Surrogate-model predictions for real and hypothetical materials

BaYInF7 (space group Pmm2) by ML-r²SCAN => volume per atom 15.2 A^3/atom
tetragonal TiCu2Ag2S4 (space group I-42m) by ML-r²SCAN shifted to the HSE06 gap => n(E ⊥ c) at 589 nm 2.92
MgCu2-type YNi2(110)/cubic ScPd3(110) by ML-r²SCAN+rVV10 => contact potential difference -0.59 eV
Sr3Zn10GaTc6 (space group P4/mbm) by ML-r²SCAN => mean imaginary part of the interband dielectric function from 800 to 2500 nm 30.2
Mg3Ti3O8 (space group C2/m) by ML-r²SCAN+U shifted to the HSE06 gap => ideal solar conversion efficiency of a 0.5 micron thick PV cell without phonon-assisted absorption 22.3 %
BiAsH3CNF14 (space group P21/m) by ML-r²SCAN with spin–orbit coupling => valence-band spin-splitting constant 0.0000 eV Å
orthorhombic ScBa3Sb3 (space group Cmce) by ML-r²SCAN+rVV10 => estimated minimum direct energy gap 1.08 eV
tetragonal SnCaSe2 (space group P4/mmm) by ML-r²SCAN+rVV10 => minimum lattice thermal conductivity κ_min 0.592 W m-1 K-1
orthorhombic ErMnB2Ir7 (space group Cmmm) by ML-r²SCAN => electronic density of states at the Fermi level N(EF) 0.60 per eV per atom
cubic Sb2CuAg (space group Fm-3m) by ML-r²SCAN => lowest bulk plasmon energy 13.6 eV
PdBi2 on a β-Ga2O3(100) substrate by ML-r²SCAN with HSE06 band edges (remark: this method failed a lab check) => barrier height ΦBp 3.70 eV
orthorhombic Pd2MgB2 (space group Fddd) by ML-r²SCAN => interband ε2 at 5 eV 6.21